Q: What does ML-r2SCAN give for orthorhombic HfPd (Pnma, No. 62)?
A: The intrinsic resistivity at 300 K is 35 μΩ·cm.

Q: What does ML-PBEsol give for VCrFeSi (F-43m)?
A: The intrinsic resistivity at 300 K is 38 μΩ·cm.

Task: estimate the ML-r2SCAN result for tetragonal Nb₂Ru₂SbSc₆Se₆ (P4/mmm, No. 123).
Answer: intrinsic resistivity at 300 K 49 μΩ·cm

Q: What does ML-PBEsol give for Ca3Rh (Pm-3m)?
A: The intrinsic resistivity at 300 K is 15 μΩ·cm.

Task: estimate the ML-r2SCAN result for TbN2PtB (P4mm).
Answer: intrinsic resistivity at 300 K 26 μΩ·cm

Q: What does ML-r2SCAN give for La5Zn2Al3 (Cmcm)?
A: The intrinsic resistivity at 300 K is 218 μΩ·cm.

Task: estimate the ML-PBEsol result for Cr5SbTe5 (C2/m).
Answer: intrinsic resistivity at 300 K 74 μΩ·cm

Q: What does ML-PBEsol give for cubic Mo₂TaTi (Fm-3m, No. 225)?
A: The intrinsic resistivity at 300 K is 14 μΩ·cm.

Task: estimate the ML-r2SCAN result for orthorhombic Ga₃Sr₂ (Cmcm, No. 63).
Answer: intrinsic resistivity at 300 K 67 μΩ·cm

Q: What does ML-PBEsol give for rhombohedral Ba₂RhSn (R3m, No. 160)?
A: The intrinsic resistivity at 300 K is 75 μΩ·cm.

Task: estimate the ML-PBEsol result for tetragonal Fe₅MoNi₂Pt₃ (I4/mcm, No. 140).
Answer: intrinsic resistivity at 300 K 21 μΩ·cm

Task: estimate the ML-r2SCAN result for orthorhombic Al₃Cd₂La₄Se₄Te₃ (Pmn2₁, No. 31).
Answer: intrinsic resistivity at 300 K 71 μΩ·cm

Task: estimate the ML-PBEsol result for rhombohedral AlPt₂Sr (R-3m, No. 166).
Answer: intrinsic resistivity at 300 K 13 μΩ·cm

Q: What does ML-r2SCAN give for trigonal B₂In₃ (P-3m1, No. 164)?
A: The intrinsic resistivity at 300 K is 13 μΩ·cm.

Task: estimate the ML-PBEsol+SOC result for cubic Au₃PTe₄ (P-43m, No. 215).
Answer: intrinsic resistivity at 300 K 76 μΩ·cm

Task: estimate the ML-r2SCAN result for orthorhombic Ge₁₁Zr₈ (Imm2, No. 44).
Answer: intrinsic resistivity at 300 K 59 μΩ·cm

Task: estimate the ML-r2SCAN result for β-Mn-type Al₂CMo₃.
Answer: intrinsic resistivity at 300 K 101 μΩ·cm

Task: estimate the ML-r2SCAN result for Ti4V5Sn2N5O6 (R-3m).
Answer: intrinsic resistivity at 300 K 64 μΩ·cm

Task: estimate the ML-PBEsol result for orthorhombic MgPd₂Si₂ (Fmmm, No. 69).
Answer: intrinsic resistivity at 300 K 24 μΩ·cm

Task: estimate the ML-r2SCAN result for ThZrAl3Rh2 (P6mm).
Answer: intrinsic resistivity at 300 K 37 μΩ·cm

Q: What does ML-r2SCAN give for La7Ni2Pd (P4/mbm)?
A: The intrinsic resistivity at 300 K is 247 μΩ·cm.

Q: What does ML-r2SCAN give for hexagonal BeCaSi (P6₃/mmc, No. 194)?
A: The intrinsic resistivity at 300 K is 62 μΩ·cm.

Q: What does ML-PBEsol+SOC give for monoclinic La₈Mg₂Sc (C2/m, No. 12)?
A: The intrinsic resistivity at 300 K is 171 μΩ·cm.

Q: What does ML-r2SCAN give for orthorhombic AlNiPd₂ (Pnma, No. 62)?
A: The intrinsic resistivity at 300 K is 15 μΩ·cm.